Machine-learning estimates for real and hypothetical materials (not first-principles results).

Calculations on In0.25Al0.1875Ga0.5625As/In0.5625Al0.4375As0.75P0.25 on GaAs(110) with ML-HSE06+SOC (remark: this method failed a lab check) yield a valence band offset (first layer relative to the second layer) of 0.2 eV.

With ML-HSE06+SOC, we obtain for the In0.75Al0.1875Ga0.0625As/AlSb heterojunction grown on GaSb(001) (remark: this method failed a lab check) a valence band offset (first layer relative to the second layer) of -0.2 eV.

Calculations on the InAs/Al0.5Ga0.5As0.5625Sb0.4375 heterojunction grown on GaSb(001) with ML-HSE06+SOC (remark: this method failed a lab check) yield a valence band offset (first layer relative to the second layer) of -0.2 eV.

Calculations on Al0.6875Ga0.3125N/In0.125Ga0.875N on Al0.8125Ga0.1875N(0001) with ML-HSE06+SOC (remark: this method failed a lab check) yield a valence band offset (first layer relative to the second layer) of -0.8 eV.

Calculations on the GaSb0.9375As0.0625/InSb0.1875P0.8125 heterojunction grown on GaSb(001) with ML-HSE06+SOC (remark: this method failed a lab check) yield a valence band offset (first layer relative to the second layer) of 0.5 eV.

Calculations on In0.375Al0.625P0.9375Sb0.0625/In0.0625Ga0.9375As0.8125P0.1875 on GaAs(110) with ML-HSE06+SOC (remark: this method failed a lab check) yield a valence band offset (first layer relative to the second layer) of -0.5 eV.

Calculations on the Ge0.15625Si0.84375/Al0.375In0.625As heterojunction grown on In0.625Al0.375As(001) with ML-HSE06+SOC (remark: this method failed a lab check) yield a valence band offset (first layer relative to the second layer) of 0.4 eV.

With ML-HSE06+SOC, we obtain for In0.5625Al0.4375P/ZnS0.375Se0.3125Te0.3125 on InP0.9375Sb0.0625(110) (remark: this method failed a lab check) a valence band offset (first layer relative to the second layer) of -0.1 eV.

Calculations on In0.6875Al0.3125Sb/CdSe on Al0.6875Ga0.3125Sb(001) with ML-HSE06+SOC (remark: this method failed a lab check) yield a valence band offset (first layer relative to the second layer) of 1.5 eV.

Calculations on the In0.9375Ga0.0625P0.4375Sb0.5625/GaSb0.75As0.25 heterojunction grown on In0.2Ga0.8As(001) with ML-HSE06+SOC (remark: this method failed a lab check) yield a valence band offset (first layer relative to the second layer) of 0.0 eV.

With ML-HSE06+SOC, we obtain for the Ga0.875In0.125Sb/Cd0.625Hg0.375Te heterojunction grown on InSb(110) (remark: this method failed a lab check) a valence band offset (first layer relative to the second layer) of 0.6 eV.

Calculations on the Al0.125In0.875P/In0.4375Al0.5625As0.625P0.375 heterojunction grown on GaAs(001) with ML-HSE06+SOC (remark: this method failed a lab check) yield a valence band offset (first layer relative to the second layer) of -0.1 eV.

With ML-HSE06+SOC, we obtain for the In0.75Ga0.25As0.4375P0.5625/In0.5Ga0.5As0.9375Sb0.0625 heterojunction grown on InP(001) (remark: this method failed a lab check) a valence band offset (first layer relative to the second layer) of -0.3 eV.

With ML-HSE06+SOC, we obtain for the Si0.59375Ge0.3125Sn0.09375/Ge0.8125Si0.1875 heterojunction grown on Si(110) (remark: this method failed a lab check) a valence band offset (first layer relative to the second layer) of -0.2 eV.

Calculations on In0.25Ga0.75As0.6875Sb0.3125/In0.25Al0.75As0.5Sb0.5 on In0.8125Ga0.1875P(001) with ML-HSE06+SOC (remark: this method failed a lab check) yield a valence band offset (first layer relative to the second layer) of 0.2 eV.

Calculations on the GaP0.6875As0.3125/Hg0.1875Zn0.8125S0.5Se0.5 heterojunction grown on GaAs(110) with ML-HSE06+SOC (remark: this method failed a lab check) yield a valence band offset (first layer relative to the second layer) of 0.7 eV.

With ML-HSE06+SOC, we obtain for the InAs/In0.5Al0.125Ga0.375As heterojunction grown on GaSb(001) (remark: this method failed a lab check) a valence band offset (first layer relative to the second layer) of -0.1 eV.

With ML-HSE06+SOC, we obtain for the ZnTe0.4375S0.5625/GaSb0.5625As0.4375 heterojunction grown on In0.625Al0.375As(001) (remark: this method failed a lab check) a valence band offset (first layer relative to the second layer) of -0.8 eV.

With ML-HSE06+SOC, we obtain for the Ga0.875In0.125N/InN heterojunction grown on ZnO(0001) (remark: this method failed a lab check) a valence band offset (first layer relative to the second layer) of -0.7 eV.

With ML-HSE06+SOC, we obtain for the Mg0.4375Hg0.5625Se/In0.1875Al0.8125As0.1875Sb0.8125 heterojunction grown on In0.125Al0.875Sb(001) (remark: this method failed a lab check) a valence band offset (first layer relative to the second layer) of -0.9 eV.

Calculations on the Ga0.75In0.25As/In0.1875Al0.5625Ga0.25As heterojunction grown on InP(001) with ML-HSE06+SOC (remark: this method failed a lab check) yield a valence band offset (first layer relative to the second layer) of 0.3 eV.

With ML-HSE06+SOC, we obtain for the Ga0.6875In0.3125As/Si heterojunction grown on ZnSe(001) (remark: this method failed a lab check) a valence band offset (first layer relative to the second layer) of 0.2 eV.

Calculations on the AlSb0.5As0.5/In0.75Al0.125Ga0.125As0.0625P0.9375 heterojunction grown on GaAs0.5Sb0.5(001) with ML-HSE06+SOC (remark: this method failed a lab check) yield a valence band offset (first layer relative to the second layer) of 0.4 eV.

Calculations on In0.0625Al0.9375As0.25Sb0.75/In0.6875Al0.3125As0.1875Sb0.8125 on In0.25Al0.75Sb(001) with ML-HSE06+SOC (remark: this method failed a lab check) yield a valence band offset (first layer relative to the second layer) of -0.2 eV.